Predictions of a model fitted to DFT for possibly hypothetical materials (not calculations):

We ran ML-r2SCAN with HSE06 band edges on Cs vacancy in Cs2UO2(V2O7) (Pmmn) (remark: further charges may be stable) and found that its (0/-1) thermodynamic transition level above the valence band edge is 1.15 eV.
We ran ML-hybrid DFT (HSE06) on Ag2TiO(P2O7) (P21/c) and found that its estimated bandgap energy is 3.77 eV.
We ran an ML model of the study of a defect (r2SCAN, against HSE06's band edges, with one trapped carrier's self-interaction removed) on the Ca(Zr) defect in orthorhombic PbZrO3 (remark: further charges may be stable) and found that its formation energy of the defect with the Fermi level at mid-gap, under growth conditions that favour it is -0.17 eV.
When the Ti6Rh5Au (010) surface (Cmmm) is calculated with ML-BEEF-vdW, on RPBE's structures, the adsorption energy ΔE_ads of CO calculated with the BEEF-vdW functional is -1.77 eV.
When the V(Au)⁰ defect in AuGe (Pnma) (Au-rich chemical potentials) is calculated with ML-DFT (r2SCAN), the formation energy E_f is 0.59 eV.
We ran ML-r2SCAN with HSE06's shift on amorphous Sb40Sn10Se50 (remark: a learned potential made the glass; this method failed a lab check) and found that its estimated band gap energy by the Tauc method is 0.80 eV.
We ran ML-r2SCAN+rVV10 on Ba2AgAs (Fm-3m) and found that its estimated bandgap energy is 0.43 eV.
When the In0.625Ga0.375As0.375P0.625–Al0.6875Ga0.3125As0.8125Sb0.1875 heterointerface, (001) orientation, at the in-plane lattice constant of GaAs0.75Sb0.25 is calculated with ML-HSE06 + spin-orbit coupling (remark: this method failed a lab check), the valence band discontinuity ΔEv (positive if higher in In0.625Ga0.375As0.375P0.625) is -0.11 eV.
When RbSm(CO3)2 (C2/c) is calculated with ML-DFT (r2SCAN), the low-frequency dielectric constant is 7.6.
We ran ML-r2SCAN+rVV10 on a-Sn0.75B0.17Zn0.08O1.84 (remark: a learned potential made the glass) and found that its formation energy per atom is -1.82 eV atom⁻¹.
When TaC2 (P6/mmm) is calculated with ML-DFT-PBEsol, the bulk resistivity at room temperature is 14.7 μΩ cm.
When the PbC2N2H7I2Br (011) surface (P1) is calculated with ML-DFT (r2SCAN), the γ_surf is 0.10 J/m2.